# ML estimates for known or invented materials (not first-principles results)

Within ML-r²SCAN, a (101̄7)-oriented surface of Nd-Ir-Ag compound Nd₂Ir₃Ag (space group R3̄m, no. 166) is found to have a surface energy of 1.54 J/m².

Within ML-r2SCAN+rVV10, NbIrTe₄ in bilayer form (remark: this method failed a lab check) is found to have a work of separation of 0.364 J/m².

amorphous Ti₀.₇Sr₀.₂₆Si₀.₀₄O₁.₇₄ was studied in an ML model of a learned potential, where its density equals 4.33 g/cm³.

ZnInSbW₂S₅ (space group R3m, no. 160) was studied in ML-r²SCAN, where its energy of formation equals -0.62 eV per atom.

Substitutional Pb on the Bi site in tetragonal beta-Bi₂O₃ (in the growth that favours it most) was studied in ML-r2SCAN with HSE06 band edges (remark: further charges may be stable), where its formation energy with Fermi level in mid gap equals 0.64 eV.

Within ML-r²SCAN, amorphous Al₀.₄₉Ti₀.₃₈Si₀.₁₃O₁.₇₅ (remark: a learned potential made the glass) is found to have a formation energy of -3.04 eV/atom.

Within ML-r²SCAN, the lutetium manganese silicide Lu₃Mn₂Si₃ (space group Cmcm, no. 63) is found to have a shear modulus of 73 GPa.

Fm-3m CoSi2(110) on P63/mmc LaSeF(10-10) was studied in ML-r2SCAN+rVV10 (remark: this method failed a lab check), where its work of separation equals 0.63 J/m².

Sr23MgHf4O32 (space group Amm2) was studied in ML-r²SCAN, where its static permittivity equals 15.2.

Within ML-r2SCAN+rVV10, Sc2SnO4 (space group I4/m) is found to have a predicted band gap of 1.75 eV.

Substitutional Cu on the Cd site in cadmium zinc sulfide Cd₃ZnS₄ (space group P4̄3m, no. 215) (in the growth that favours it most) was studied in ML-r2SCAN+rVV10 with HSE06 band edges (remark: further charges may be stable), where its formation energy with Fermi level in mid gap equals 0.48 eV.

amorphous Sr59Fe41 oxide was studied in ML-r2SCAN+rVV10 (remark: a learned potential made the glass), where its Young's modulus equals 59 GPa.

Within an ML model of a dielectric-dependent hybrid + SOC, the K₀.₅Na₀.₅Ta₀.₂₅Nb₀.₇₅O₃/KTaO₃ heterojunction grown on SrTiO₃(001) (remark: this method failed a lab check) is found to have a hole barrier from the first layer into the second of 0.16 eV.

the InₓGa₁₋ₓAs (x = 0.8125)/Zn₀.₅Cd₀.₅Se₀.₂₅Te₀.₇₅ heterojunction grown on InAs(001) was studied in ML-HSE06 + SOC (remark: this method failed a lab check), where its electron barrier from the first layer into the second equals 0.96 eV.

LaAgF4 (space group P4/mmm) was studied in ML-r²SCAN (remark: without LO-TO splitting), where its top optical phonon equals 373 cm⁻¹.

Within ML-r²SCAN, the interface between Rh₂P and GaSb (110) is found to have an interface energy of 0.68 J/m².

Within ML-r2SCAN+rVV10, Mg₄TeSe₃(001) surface (space group P4/nmm, no. 129) is found to have an ionization potential of 5.39 eV.

amorphous S₀.₆₃Ge₀.₁₆Sb₀.₁₁Ga₀.₁ was studied in an ML model of a learned potential, where its density equals 3.20 g/cm³.

C₁₂H₈F₆O₃ (space group P1̄, no. 2) was studied in ML-r2SCAN+rVV10, where its hole mass equals 10.3 m_e.

Within ML-r2SCAN+rVV10 with HSE06 band edges, I41/amd Mg2NF(001) on P-4m2 HgCdTe2(001) [zincblende (100)] is found to have a valence offset (film less substrate) of -0.60 eV.

Y₄Er₆C₃Br₅N₁₅O₂ (space group Cmmm, no. 65) was studied in ML-r²SCAN, where its electronic permittivity equals 4.67.

Within ML-r²SCAN, the crystalline Re₃Ti/amorphous Al₂O₃ interface (remark: a learned potential made the glass) is found to have a unrelaxed work of separation of 2.87 J/m².

Within ML-r2SCAN+rVV10, amorphous Si52Nb35Lu13 oxide (remark: a learned potential made the glass) is found to have a formation energy of -3.00 eV/atom.

GeV₃O₉ (space group Imm2, no. 44) was studied in ML-r²SCAN (remark: without LO-TO splitting), where its top optical phonon equals 1030 cm⁻¹.

Within ML-r²SCAN, the Cr-Pd compound Cr₃Pd (space group I4/mmm, no. 139) is found to have a plasma frequency of 2.82 eV.

monolayer WSe2 on VTe2 was studied in ML-r2SCAN+rVV10, where its unrelaxed work of separation equals 0.29 J/m².

The (103) surface of Cr2IrSe5 (space group P21/m) was studied in ML-r2SCAN+rVV10, where its work function equals 5.35 eV.

Within ML-r2SCAN with HSE06 band edges, Al on Be's site in Ag2BeSiS4 (space group I-4) (in the growth that favours it most) (remark: further charges may be stable) is found to have a formation energy with Fermi level in mid gap of 0.72 eV.

Within ML-r²SCAN, K₂Ag₃AsRu₂N₂O₆ (space group P1̄, no. 2) (remark: without LO-TO splitting) is found to have a top optical phonon of 1027 cm⁻¹.

Within an ML model of a learned potential, amorphous Si₀.₅₅Sr₀.₃₅Mg₀.₁O₁.₅₅ is found to have a density of 3.25 g/cm³.

Within ML-r²SCAN, the Y-Sc compound Y₂Sc (space group C2/m, no. 12) is found to have a predicted band gap of 0.00 eV.

Bi₄As₂Te₃(0001) surface (space group P3̄m1, no. 164) was studied in ML-r2SCAN+D4, where its ionization potential equals 5.37 eV.